Estimates, from a fitted model

Columns: ML-estimated volume per atom [Å³]; ML-estimated coefficient of thermal conductivity [W/mK]
Te8H9BrF3NO, 17.9, 0.71
NaPCO₅, 11.6, 2.36
SrEu₇Fe₅Nb₃O₂₄, 12.4, 2.30
Bi₁.₁₉Sc₀.₈₁S₃, 24, 0.92
CAs₀.₉₉Ru₀.₀₁ON₂S₂F₅, 15.9, 1.32
KSr₂F₆, 16.4, 2.34
Ho₀.₉₈Tm₀.₀₂AgSb₂, 24, 19.1
SrTa₂N₄, 12.7, 4.61
Cu₈SiO₆, 12.2, 1.85
Ba4HfN4 [P21/c], 23, 1.35
CoH₂SeO₅, 10.7, 2.29
Er₇C₂Br₁₂N, 27, 1.13
NbNi₂Au, 13.7, 25.3
YLi₅S₂O₈, 11.2, 1.85
CdInSe₂Cl, 26, 0.98
FeSeGa, 18.0, 6.2